Neural-network predictions for known or invented materials (not simulated directly).

Within ML-r2SCAN, diamond(100) covered by RhSi is found to have an interfacial energy γ of 4.15 J/m2.